Estimated by a model fitted to DFT

With ML-estimated r2SCAN+rVV10, we obtain for the Pt(111)–HfGeO4(001) interface (remark: this method failed a lab check: a work of adhesion's change between two substrates) a work of separation of 1.06 J/m^2.
Calculations on NaN3(01-12) with a MgS(100) overlayer with ML-estimated r2SCAN+rVV10 yield a work of separation of 0.53 J/m^2.
Calculations on PbTe(111) with an YGa2(10-11) overlayer with ML-estimated r2SCAN+rVV10 (remark: this method failed a lab check: work of separation) yield a work of separation of 0.95 J/m^2.
Calculations on hexagonal MoTe2(0001) with a Nb2Se(100) overlayer with ML-estimated r2SCAN+rVV10 (remark: this method failed a lab check: work of separation) yield a work of separation of 0.81 J/m^2.
Calculations on SrMg2N2(0001) with an Ag3Sn(021) overlayer with ML-estimated r2SCAN+rVV10 (remark: this method failed a lab check: work of separation) yield a work of separation of 1.11 J/m^2.
With ML-estimated r2SCAN+rVV10, we obtain for Sm2O2Se(01-11) with a Ba2TiO4(001) overlayer a work of separation of 0.79 J/m^2.
With ML-estimated r2SCAN+rVV10, we obtain for Re(0001) with a Hf2Te(001) overlayer a work of separation of 2.45 J/m^2.
Calculations on Pm-3m MgPd(110) on P3121 IrGe4(0001) with ML-estimated r2SCAN+rVV10 yield a work of separation of 2.27 J/m^2.
Calculations on P63mc MoN(10-10) on P63/mmc CuScO2(11-20) with ML-estimated r2SCAN+rVV10 (remark: this method failed a lab check: work of separation) yield a work of separation of 1.58 J/m^2.
Calculations on V5Si3(110) with a Nb3B4(001) overlayer with ML-estimated r2SCAN+rVV10 yield a work of separation of 5.3 J/m^2.
Calculations on t-HfO2(100) with a PdTe(10-10) overlayer with ML-estimated r2SCAN+rVV10 (remark: this method failed a lab check: work of separation) yield a work of separation of 0.44 J/m^2.
With ML-estimated r2SCAN+rVV10, we obtain for LaCuO3(11-20) with an IrO2(100) overlayer a work of separation of 3.3 J/m^2.
With ML-estimated r2SCAN+rVV10, we obtain for BeO2H2(001) with a ScAuSn(110) overlayer a work of separation of 0.83 J/m^2.
Calculations on AgInSe2(101) with a Pd2B(110) overlayer with ML-estimated r2SCAN+rVV10 (remark: this method failed a lab check: work of separation) yield a work of separation of 1.35 J/m^2.
With ML-estimated r2SCAN+rVV10, we obtain for I4/m Ti5Se4(100) on Fm-3m GeTe(110) (remark: this method failed a lab check: work of separation) a work of separation of 0.44 J/m^2.
Calculations on LaCd(110) with a SrRuO3(100) overlayer with ML-estimated r2SCAN+rVV10 yield a work of separation of 3.71 J/m^2.
Calculations on NdCd(110) with a MoP(10-11) overlayer with ML-estimated r2SCAN+rVV10 yield a work of separation of 2.9 J/m^2.
Calculations on Pm-3m Ni3Si(100) on P63/mmc Zn(0001) with ML-estimated r2SCAN+rVV10 yield a work of separation of 3.73 J/m^2.
Calculations on Fd-3m PrPt2(110) on Fd-3m ZrW2(110) with ML-estimated r2SCAN+rVV10 yield a work of separation of 4.9 J/m^2.
With ML-estimated r2SCAN+rVV10, we obtain for Pt2Ge(10-10) with an Y4C5(110) overlayer a work of separation of 2.94 J/m^2.
With ML-estimated r2SCAN+rVV10, we obtain for PbTe(110) with a SiC2N4(110) overlayer a work of separation of 0.37 J/m^2.
Calculations on Sb2Te(0001) with a MoSi2(101) overlayer with ML-estimated r2SCAN+rVV10 yield a work of separation of 1.2 J/m^2.
With ML-estimated r2SCAN+rVV10, we obtain for P63/mmc BaAgSb(10-10) on Pm-3m KZnF3(100) a work of separation of 0.8 J/m^2.
Calculations on ZrC(100) with a SrHg(110) overlayer with ML-estimated r2SCAN+rVV10 yield a work of separation of 1.51 J/m^2.